These calculated values have been blurred a little, so none is exact

Li on Ga's site next to a vacancy of N in wurtzite GaN in P63mc was studied in approximate HSE06, where its binding energy Eb (neutral pair from neutral constituents, > 0 is attractive) equals 4.48 eV.
Si on Hf's site next to Si on Hf's site in HfO2 in Pca21 was studied in approximate HSE06, where its binding energy Eb (Si_Hf^× + Si_Hf^• → (Si_Hf-Si_Hf)^•, > 0 is attractive) equals 1.5 eV.
S on Si's site next to S on Si's site in diamond cubic Si in Fd-3m was studied in approximate HSE06, where its charge-state transition level (1+/0) referenced to the VBM equals 1.01 eV.
Within approximate HSE06, substitutional lithium on the aluminum site next to hydrogen at an interstitial site in wurtzite AlN is found to have a charge-state transition level (1-/3-) referenced to the VBM of 4.87 eV.
Within approximate HSE06, substitutional silicon on the gallium site next to a missing gallium atom in ZB GaAs (remark: v_Ga can rearrange into a lower defect) is found to have a binding energy Eb (neutral pair from neutral constituents, > 0 is attractive) of 1.01 eV.
Diffusion of interstitial sodium in tetragonal ZrO2 (q=+1) was studied in approximate r2SCAN (remark: With this defect the whole of the smaller supercell can distort from the tetragonal structure, and fall in r2SCAN by 0.2 eV; The lowest form's or the saddle's largest moves, in the smaller cell and then in HSE06, add up to over 0.8 Å, so HSE06's value is less sure), where its 3D migration energy barrier Em equals 2.55 eV.
Within approximate HSE06, Ga on Al's site next to Y on Al's site in alpha-Al2O3 in R-3c is found to have a charge-state transition level (1+/0) referenced to the VBM of 1.07 eV.
Substitutional fluorine on the carbon site next to a missing silicon atom in 4H-SiC was studied in approximate HSE06 (remark: v_Si can rearrange into a lower defect), where its binding energy Eb (F_C^• + v_Si′ → (F_C-v_Si)^×, > 0 is attractive) equals 4.18 eV.
Within approximate HSE06, substitutional tantalum on the hafnium site next to substitutional yttrium on the hafnium site in ordered Hf0.5Zr0.5O2 in No. 7 (an ordered alloy) (remark: some electrons of Ta_Hf–Y_Hf(-5) may be the host's own; Ta_Hf–Y_Hf(-5) may not be converged; some electrons of Ta_Hf(-4) may be the host's own) is found to have a binding energy Eb (Ta_Hf′′′′ + Y_Hf′ → (Ta_Hf-Y_Hf)′′′′′, > 0 is attractive) of -0.23 eV.
Substitutional aluminum on the silicon site next to hydrogen at an interstitial site in zircon-type HfSiO4 was studied in approximate HSE06, where its binding energy Eb (Al_Si′ + H_i^• → (Al_Si-H_i)^×, > 0 is attractive) equals 0.37 eV.
Substitutional zinc on the gallium site next to a gallium self-interstitial in β-Ga2O3 in No. 12 was studied in approximate HSE06 (remark: at or just beyond a band edge in HSE06), where its charge-state transition level (2+/0) referenced to the VBM equals 4.31 eV.
Substitutional nitrogen on the oxygen site next to hydrogen at an interstitial site in alpha-quartz SiO2 in No. 154 was studied in approximate HSE06, where its binding energy Eb (neutral pair from neutral constituents, > 0 is attractive) equals 5.69 eV.